Estimated by a model fitted to DFT

ML-estimated r²SCAN+rVV10 gives niobium diboride (10-11) [P6/mmm]/erbium(0001) [P6_3/mmc] an interfacial work of separation of 3.5 J m-2.
ML-estimated r²SCAN+rVV10 predicts that neodymium orthoborate (100) [Pnma]/lanthanum nitride (100) [Fm-3m] has an interfacial work of separation of 1 J m-2.
ML-estimated r²SCAN+rVV10 gives Fm-3m HfN(100) on I4/mcm Ta2B(001) an interfacial work of separation of 2.9 J m-2.
ML-estimated r²SCAN+rVV10 gives barium antimonate (10-11) [P-31m]/yttrium orthoferrite (100) [Pnma] an interfacial work of separation of 1.4 J m-2.
ML-estimated r²SCAN+rVV10 predicts that P4/mmm CoPt(101) on P63/mmc Tl(10-11) has an interfacial work of separation of 2.2 J m-2.
ML-estimated r²SCAN+rVV10 predicts that R-3m LiPb(10-11) on Cmcm YSi(010) has an interfacial work of separation of 1.4 J m-2.
ML-estimated r²SCAN+rVV10 predicts that zirconium dihydride (112) [I4/mmm]/LiRhO2(0001) [R-3m] (remark: this method failed a lab check: work of separation) has an interfacial work of separation of 1.6 J m-2.
ML-estimated r²SCAN+rVV10 predicts that tantalum nitride (11-20) [P-62m]/InGaAs2(001) [P-4m2] [zincblende (100)] (remark: this method failed a lab check: work of separation) has an interfacial work of separation of 0.9 J m-2.